About these data: all values are estimated by a machine-learned model of the named method and are neither calculated nor measured. Some random noise has been added.

For reference, the surrogate r²SCAN segregation energy per atom (most stable interface position minus a position inside the semiconductor) for a single W interstitial sitting between the YCu5 film and the Si(001) surface (remark: an idealized interface) is about -2.2 eV.
Modelling the C-on-Si substitution at the interface of Ga (α-gallium) on SiGe(110) (remark: an idealized interface) with surrogate r²SCAN, one finds that the segregation energy per dopant atom is -0.8 eV.
Evaluating the dopant segregation energy (best interface site relative to the semiconductor interior, negative if the interface is preferred) for an extra Li atom between lattice sites at the Si(111) face beneath a layer of Pd (remark: an idealized interface) with surrogate r²SCAN gives about -0.80 eV.
System: Ti at an interstitial site at the boundary between Ge(110) and a film of NiSi2 (remark: an idealized interface); functional: surrogate r²SCAN; solute segregation energy (energy with the dopant at its preferred interface site less that with it in the semiconductor): -3.4 eV.
For reference, the surrogate r²SCAN interface segregation energy for As occupying one Si site where ZrCu5 meets Si(111) (remark: an idealized interface) is -0.9 eV.
We consider an interface between Yb3Ge5 and Ge(001) containing S substituting for Ge (remark: an idealized interface), for which the surrogate r²SCAN segregation energy (final minus initial energy as the dopant leaves the semiconductor interior for the best interface site) is -3.0 eV.
Note that the surrogate r²SCAN minimum segregation energy (interface minus semiconductor interior, at the most favourable site) for substitutional Te at the interface of Si(001) with an overlayer of Ni3Ge (Cu3Au type) (remark: an idealized interface) is about -1.3 eV.
The surrogate r²SCAN segregation energy (energy change on moving the dopant from inside the semiconductor to its most stable interface site) for a substitutional Si atom at the Ge(110) face beneath a layer of LaSi (remark: an idealized interface) is -0.2 eV.
Result for the Be_Si substitutional defect at the interface of Pt (fcc) on Si(110) (remark: an idealized interface), surrogate r²SCAN level, segregation energy per dopant atom: -2.49 eV.
Going by surrogate r²SCAN, the dopant segregation energy for an interstitial Nb atom at the interface of Si(001) with an overlayer of a-Si0.9Ge0.1O2 (remark: an idealized interface; a learned potential made the glass) should be about -1.13 eV.
Applied to the Sc_i defect located at the Si(110)/W (bcc) boundary (remark: an idealized interface), surrogate r²SCAN gives the segregation energy (negative when the best interface site is more stable than a site inside the semiconductor) as about -2.6 eV.
The interfacial segregation energy (energy at the preferred interface site, taking the semiconductor interior as zero) obtained with surrogate r²SCAN for the Cl_i defect sitting between the VSi2 film and the Ge(110) surface (remark: an idealized interface) is -3.0 eV.
At the surrogate r²SCAN level, the interfacial dopant segregation energy for F at an interstitial site in the interfacial region of Ni3Ge/Si(111) (remark: an idealized interface) is -1.5 eV.
